Properties predicted by machine learning for materials that may not exist

We ran ML-r²SCAN with HSE06 band edges on the TiSb₂/β-Ga₂O₃(100) interface (remark: this method failed a lab check) and found that its electron barrier is 0.34 eV. When the AuSn/O-terminated diamond(110) interface is calculated with ML-r²SCAN with HSE06 band edges (remark: this method failed a lab check), the electron barrier is 3.52 eV. When the NbAu₂/Si(001) interface, with segregated P is calculated with ML-r²SCAN with HSE06 band edges (remark: this method failed a lab check), the electron barrier is 0.42 eV. When LaTe on diamond(110) is calculated with ML-r²SCAN with HSE06 band edges (remark: this method failed a lab check), the electron barrier is 3.92 eV. When the CoSi/β-Ga₂O₃(010) interface is calculated with ML-r²SCAN with HSE06 band edges (remark: this method failed a lab check), the electron barrier is 0.51 eV. When the Pt₂Ga₃/GaAs(001) interface is calculated with ML-r²SCAN with HSE06 band edges (remark: this method failed a lab check), the electron barrier is 0.74 eV. We ran ML-r²SCAN with HSE06 band edges on the TaNi₂/SiGe(110) interface (remark: this method failed a lab check) and found that its electron barrier is 0.65 eV. When the RhO₂/N-terminated diamond(001) interface is calculated with ML-r²SCAN with HSE06 band edges (remark: this method failed a lab check), the electron barrier is 3.45 eV.